Surrogate-model predictions

{"formula": "BaAgSb(112̄0) [P6₃/mmc] grown on Sr₂NI(101̄4) [R3̄m]", "xc": "ML-predicted r2SCAN+rVV10", "work of separation [J/m2]": 0.68}
{"formula": "Pb(001)–LaInO₃(001) interface", "xc": "ML-predicted r2SCAN+rVV10", "remark": "this method failed a lab check: a work of adhesion's change between two substrates", "work of separation [J/m2]": 0.6}
{"formula": "ZnS(100) [F4̄3m] grown on SrMg₂As₂(0001) [P3̄m1]", "xc": "ML-predicted r2SCAN+rVV10", "work of separation [J/m2]": 1.05}
{"formula": "LaCu₂(0001) [P6/mmm] grown on Ag₅SbS₄(010) [Cmc2₁]", "xc": "ML-predicted r2SCAN+rVV10", "remark": "this method failed a lab check: work of separation", "work of separation [J/m2]": 2.13}
{"formula": "Nb₅N₆(101̄2) [P6₃/mcm] grown on KAgO(110) [I4/mmm]", "xc": "ML-predicted r2SCAN+rVV10", "remark": "this method failed a lab check: work of separation", "work of separation [J/m2]": 1.44}
{"formula": "La(0001) [P6₃/mmc] grown on Zr₂Se(010) [Pnnm]", "xc": "ML-predicted r2SCAN+rVV10", "work of separation [J/m2]": 2.24}
{"formula": "RuB₂(001) [Pmmn] grown on InBr(010) [Cmcm]", "xc": "ML-predicted r2SCAN+rVV10", "remark": "this method failed a lab check: work of separation", "work of separation [J/m2]": 1.52}
{"formula": "FePd(001) [P4/mmm] grown on CuBSe₂(101) [I4̄2d]", "xc": "ML-predicted r2SCAN+rVV10", "remark": "this method failed a lab check: work of separation", "work of separation [J/m2]": 2.75}
{"formula": "Pm-3m MgPd(111) on P63/mmc MnSb(10-11)", "xc": "ML-predicted r2SCAN+rVV10", "work of separation [J/m2]": 2.38}
{"formula": "V₃Si(100) [Pm3̄n] grown on Er(0001) [P6₃/mmc]", "xc": "ML-predicted r2SCAN+rVV10", "work of separation [J/m2]": 3.33}
{"formula": "Mo(110)–LiGaO₂(100) interface", "xc": "ML-predicted r2SCAN+rVV10", "remark": "this method failed a lab check: a work of adhesion's change between two substrates", "work of separation [J/m2]": 2.64}
{"formula": "Cmcm NbB(111) on R-3 BiI3(01-12)", "xc": "ML-predicted r2SCAN+rVV10", "remark": "this method failed a lab check: work of separation", "work of separation [J/m2]": 1.63}
{"formula": "Ni(111)–Sn-terminated Ti₂SnC(0001) interface", "xc": "ML-predicted r2SCAN+rVV10", "remark": "this method has passed no lab check, and failed one on pairs that react", "work of separation [J/m2]": 3.44}
{"formula": "Cr₂AlC(0001) [P6₃/mmc] grown on Zr₃Te(101) [I4̄]", "xc": "ML-predicted r2SCAN+rVV10", "work of separation [J/m2]": 3.4}
{"formula": "NbAs₂(001) [C2/m] grown on RbCl(110) [Fm3̄m]", "xc": "ML-predicted r2SCAN+rVV10", "remark": "this method failed a lab check: work of separation", "work of separation [J/m2]": 0.59}
{"formula": "Nb₂Se(001) [C2/m] grown on TiAl(101) [P4/mmm]", "xc": "ML-predicted r2SCAN+rVV10", "work of separation [J/m2]": 1.86}
{"formula": "NbO(100) [Pm3̄m] grown on InP(100) [F4̄3m]", "xc": "ML-predicted r2SCAN+rVV10", "remark": "this method failed a lab check: work of separation", "work of separation [J/m2]": 3.17}
{"formula": "P63/mmc Lu(10-11) on Pnma PtSi(100)", "xc": "ML-predicted r2SCAN+rVV10", "work of separation [J/m2]": 4.11}
{"formula": "InSe(0001) [P6₃/mmc] grown on SnS(100) [Pnma]", "xc": "ML-predicted r2SCAN+rVV10", "work of separation [J/m2]": 0.28}
{"formula": "YP(100) [Fm3̄m] grown on ZrSiO₄(110) [I4₁/amd]", "xc": "ML-predicted r2SCAN+rVV10", "remark": "this method failed a lab check: work of separation", "work of separation [J/m2]": 0.55}
{"formula": "SrZrO₃(001) [Pnma] grown on MgAl₂O₄(110) [Fd3̄m]", "xc": "ML-predicted r2SCAN+rVV10", "work of separation [J/m2]": 2.7}
{"formula": "Hf₅Ge₃(101̄0) [P6₃/mcm] grown on MgAu(110) [Pm3̄m]", "xc": "ML-predicted r2SCAN+rVV10", "work of separation [J/m2]": 2.95}
{"formula": "In(001) [I4/mmm] grown on FeSi(100) [P2₁3]", "xc": "ML-predicted r2SCAN+rVV10", "remark": "this method failed a lab check: work of separation", "work of separation [J/m2]": 2.25}
{"formula": "Cmcm YGe3(010) on R-3m SrCN2(01-12)", "xc": "ML-predicted r2SCAN+rVV10", "remark": "this method failed a lab check: work of separation", "work of separation [J/m2]": 1.19}
{"formula": "Fd-3m MgAl2O4(100) on C2/m Al2O3(100)", "xc": "ML-predicted r2SCAN+rVV10", "work of separation [J/m2]": 1.35}
{"formula": "ScPt(111) [Pm3̄m] grown on SrHg(100) [Pm3̄m]", "xc": "ML-predicted r2SCAN+rVV10", "work of separation [J/m2]": 2.22}
{"formula": "ZrMo₂(100) [Fd3̄m] grown on ZrB₁₂(100) [Fm3̄m]", "xc": "ML-predicted r2SCAN+rVV10", "work of separation [J/m2]": 5.99}
{"formula": "TiB(001) [Pnma] grown on Mo₂GaC(0001) [P6₃/mmc]", "xc": "ML-predicted r2SCAN+rVV10", "work of separation [J/m2]": 5.27}
{"formula": "Nb₂AlC(0001) [P6₃/mmc] grown on Ir(111) [Fm3̄m]", "xc": "ML-predicted r2SCAN+rVV10", "work of separation [J/m2]": 6.28}
{"formula": "Pm-3m TmTl(111) on P6/mmm HfB2(0001)", "xc": "ML-predicted r2SCAN+rVV10", "work of separation [J/m2]": 3.67}
{"formula": "Ce(001)–V-terminated SrVO₃(001) interface", "xc": "ML-predicted r2SCAN+rVV10", "remark": "this method has passed no lab check, and failed one on pairs that react", "work of separation [J/m2]": 3.12}
{"formula": "YGe₃(010) [Cmcm] grown on Zr₂InN(0001) [P6₃/mmc]", "xc": "ML-predicted r2SCAN+rVV10", "work of separation [J/m2]": 4.36}